A fitted model's guesses for materials that may not exist:

- (103)-oriented TbNi2B2 surface [I4/mmm]: ML-r²SCAN work function φ 3.77 eV
- In0.625Al0.375As0.5Sb0.5/In0.6875Al0.3125As0.5625Sb0.4375 heterojunction (substrate: GaSb(001)): ML-HSE06 + SOC (remark: this method failed a lab check) Ev(In0.625Al0.375As0.5Sb0.5) - Ev(In0.6875Al0.3125As0.5625Sb0.4375) 0.00 eV